| Crystal | Space group | System | Functional | Remark | Result |
|---|---|---|---|---|---|
| Sn2LiRbTe3 | P63mc, #186 | - | ML-r2SCANh | - | high-frequency dielectric constant 10.2 |
| Hf3SbCN | R3, #146 | interchange of one Hf atom and one Sb atom, charge: 0 | ML-r²SCAN | - | ΔE for site exchange of a nearby atom pair 4.45 eV |
| Ta3AsS4Br4(10-2) slab | P1, #1 | - | ML-r2SCAN+rVV10 | - | surface energy 0.20 J m⁻² |
| MgSO4 | P6422 | - | ML-HSE | - | predicted VBM–CBM gap 7.51 eV |
| amorphous Si55Nb45 oxide | - | - | ML-r²SCAN | a learned potential made the glass | static dielectric constant ε0 8.6 |
| Al3MgCa4(010) slab | Pbcm, #57 | - | ML-RPBE | - | DFT-RPBE adsorption energy E_ads of N -1.31 eV |
| CoNiMo | Pmmn, #59 | - | ML-r²SCAN | - | predicted VBM–CBM gap 0.00 eV |
| amorphous Ti32Ge30Si23Ta15 oxide | - | - | ML-r2SCAN+rVV10 | a learned potential made the glass | E 68 GPa |
| TiN(100)/CoF2(110) interface | - | - | ML-r2SCAN+rVV10 with HSE06 band edges | this method failed a lab check | Schottky barrier Φn 2.04 eV |
| amorphous Ge10Se82S8 | - | - | ML-r²SCAN | a learned potential made the glass | static dielectric constant ε0 7.7 |
| TiPt3 on InAs(001) | - | - | ML-r²SCAN | - | specific interfacial energy 0.88 J m⁻² |
| monolayer SnO on Ni(100) | - | - | ML-r2SCAN+rVV10 with HSE06 band edges | this method failed a lab check | Schottky barrier Φn 1.87 eV |
| ZnGeO3(0001)/PbS(111) interface | - | - | ML-r2SCAN+rVV10 with HSE06 band edges | - | Ev(ZnGeO3) - Ev(PbS) -3.24 eV |
| Cu3Rb2O4 | R-3m, #166 | - | ML-r2SCAN+U | - | formation energy from the elements -1.02 eV atom⁻¹ |
| C2H8CaN8O6 | C2/c, #15 | - | ML-r²SCAN | - | average lattice thermal conductivity κL at room temperature without isotope scattering (Boltzmann transport equation, r2SCAN) 2.08 W/(m·K) |
| C11H13N3O3 | P21 | - | ML-r²SCAN | - | ε∞ (r2SCAN) 2.81 |
| Cs2BeSnTe4 | I-42m | - | ML-r2SCAN+rVV10 | - | average lattice thermal conductivity κL at room temperature without isotope scattering (Boltzmann transport equation, r2SCAN) 1.23 W/(m·K) |
| Mg in Ru at 400 K | - | - | ML-r²SCAN | - | GB segregation free energy -0.60 eV |
| AlSr3As3(201) slab | Cmce, #64 | from the bulk band edges | ML-HSE | - | ionization energy 3.62 eV |
| P63/mmc Zr3Al3C5(0001) on P4/mmm K2PtCl4(001) | - | - | ML-r2SCAN+rVV10 | this method failed a lab check | work of separation per unit area 0.82 J m⁻² |
| amorphous Si0.93Sc0.05Pb0.02O1.623N0.221 | - | - | ML-r²SCAN | a learned potential made the glass | energy of formation -2.66 eV atom⁻¹ |
| Li3O | Pmmn | (021) surface | ML-r²SCAN | - | workfunction 2.54 eV |
| RuAl(110) on PtSi(011) (MnP structure) | - | - | ML-r2SCAN+rVV10 | this method failed a lab check | interface separation energy 3.26 J m⁻² |
| Sr2CaTeO6 | Fm-3m | interstitial P, in the growth that favours it most | ML-r2SCAN with HSE06 band edges | further charges may be stable | ΔHf (EF = E_VBM + Eg/2) 5.41 eV |